LiNdCl4 (space group I41/a) was studied in ML-r2SCAN+rVV10, where its ΔEf equals -2.5 eV atom⁻¹. Within ML-r²SCAN, monoclinic Cu2In2SeS3 (space group C2) (remark: without LO-TO splitting) is found to have a highest phonon wavenumber at q = 0 (without LO–TO splitting) of 312 cm⁻¹. Within ML-r2SCAN+U, monoclinic CsZrFe2F11 (space group P2_1) is found to have a G of 21 GPa. iron-niobium-boron amorphous alloy (74 at.% Fe, 5 at.% Nb and 21 at.% B) was studied in ML-r²SCAN (remark: a learned potential made the glass), where its material density equals 7.4 g/cm3. Within ML-r²SCAN, a dilute Cu solute in Hf (space group P63/mmc) is found to have an enthalpy of dissolution of the solute from its elemental form of 0.7 eV. Within ML-r2SCAN, quasi-harmonic to first order, orthorhombic TmSb2H4 (space group Cmcm) is found to have a direction-averaged linear expansion coefficient αL(300 K) computed with the r2SCAN functional of 19 ppm/°C. monoclinic InBS3 (space group P2_1/c) was studied in ML-HSE, where its high-frequency dielectric constant equals 5.6. Within ML-r2SCAN+D3, amorphous Ge27As25Ga6Se42 (remark: a learned potential made the glass) is found to have a predicted band gap excluding tail states of 1.5 eV. amorphous Sb7Te65Se28 was studied in ML-r2SCAN with HSE06's shift (remark: a learned potential made the glass; this method failed a lab check), where its predicted optical gap E_opt from Tauc extrapolation equals 0.6 eV. Within ML-r2SCAN+rVV10, orthorhombic perovskite NdScO3(101) covered by tetragonal MnGa(101), lattice match 2 (remark: this method failed a lab check) is found to have an ideal work of separation (W_sep) of 1.2 J m⁻². Within ML-r²SCAN, orthorhombic Ca2Hf3S8 (space group Pbam) is found to have a total (electronic + ionic) dielectric constant of 20. hexagonal CsNb6S8 (space group P-6) was studied in ML-r²SCAN, where its predicted band gap Eg equals 0.0 eV. Within ML-r2SCAN+rVV10, Ag(001) on Mo2N(001) (anti-anatase structure) (remark: this method failed a lab check) is found to have a separation work of 2.3 J m⁻². hexagonal MgAl7Ni6Sb12Rh (space group P6_3/mmc) was studied in ML-r²SCAN, where its intraband plasma frequency equals 2.8 eV. a-Zr35.6Si1.9O37.5N25 was studied in ML-r2SCAN+rVV10 (remark: a learned potential made the glass), where its material density equals 5.5 g/cm3. R-3m SrZrN2(10-14) on C2/m As2Te3(201) was studied in ML-r2SCAN+rVV10 with HSE06 band edges, where its valence band offset ΔEv (positive if lower in As2Te3) equals 0.1 eV. Ba at infinite dilution in elemental silver (Ag) was studied in ML-r²SCAN, where its enthalpy of dissolution of the solute from its elemental form equals 1.1 eV. Within ML-r2SCAN+rVV10, trigonal copper ditelluride (CuTe2) (space group P-3m1) is found to have an average linear thermal expansion coefficient at 300 K of 17 ppm/°C. Within ML-HSE, rhombohedral BaSr7MnTi7O24 (space group R3m) is found to have a high-frequency dielectric constant of 5.2. Within ML-r²SCAN, Sr2Y4Ti2Ir6Rh (space group P4/mmm) is found to have an intrinsic resistivity at 300 K of 16 μΩ cm. monoclinic Na5PaO5 (space group C2/m) was studied in ML-r²SCAN, where its ΔEf equals -2.3 eV atom⁻¹. Within ML-r²SCAN, the (010) facet of orthorhombic Zr2Nb3Ge4 (space group Pnma) is found to have a workfunction of 4.6 eV. X1-Sm2SiO5 was studied in ML-r²SCAN, where its mh equals 4 m_e. Pt3Hf on amorphous SiO2 was studied in ML-r²SCAN (remark: a learned potential made the glass), where its unrelaxed work of separation equals 0.7 J m⁻².